Rough figures, taken from calculations and perturbed at random

gallium(III) arsenide, pair made of a gallium vacancy and an indium-for-gallium substitution (V_Ga–In_Ga) by approximate DFT-HSE06 (remark: In_Ga–v_Ga can rearrange into a lower defect; v_Ga can rearrange into a lower defect) -> pairing energy for In_Ga[0] + V_Ga[1-] -> (In_Ga–V_Ga)[1-] (energy released on pairing) 0.04 eV
4H-SiC (space group P63mc), As on Si's site next to interstitial C by approximate DFT-HSE06 -> pairing energy for neutral pair from neutral constituents (energy released on pairing) 1.4 eV
beta-Ga2O3 (space group C2/m), Al on Ga's site next to Cl on O's site by approximate DFT-HSE06 -> pairing energy for EF at midgap (energy released on pairing) -0.24 eV
o-hafnium dioxide (space group Pca21), pair made of a zirconium-for-hafnium substitution and a strontium-for-hafnium substitution (Zr_Hf–Sr_Hf) by approximate DFT-HSE06 (remark: the host may rearrange around Sr_Hf–Zr_Hf(+2); the host may rearrange around Sr_Hf(+2)) -> pairing energy for Fermi level at the host's own trapped hole's level (energy released on pairing) 0.33 eV
HZO (space group Pc), pair made of interstitial oxygen and a tungsten-for-hafnium substitution (O_i–W_Hf), an ordered alloy by approximate DFT-HSE06 (remark: W_Hf–O_i(-5) may not be converged; some electrons of W_Hf–O_i(-5) may be the host's own; some electrons of W_Hf(-3) may be the host's own) -> pairing energy for W_Hf[3-] + O_i[2-] -> (W_Hf–O_i)[5-] (energy released on pairing) -0.18 eV
alpha-aluminium oxide (space group R-3c), pair made of a magnesium-for-aluminum substitution and a lanthanum-for-aluminum substitution (Mg_Al–La_Al) by approximate DFT-HSE06 -> pairing energy for La_Al[2+] + Mg_Al[0] -> (La_Al–Mg_Al)[2+] (energy released on pairing) 0.67 eV
silicon, pair made of a substitutional phosphorus impurity and a substitutional germanium impurity (P_Si–Ge_Si) by approximate DFT-HSE06 -> pairing energy for EF at the VBM (energy released on pairing) 0.08 eV
CuAu-I ordered InGaAs2 (space group P-4m2), S on As's site next to S on As's site, an ordered alloy by approximate DFT-HSE06 -> pairing energy for neutral pair from neutral constituents (energy released on pairing) -0.7 eV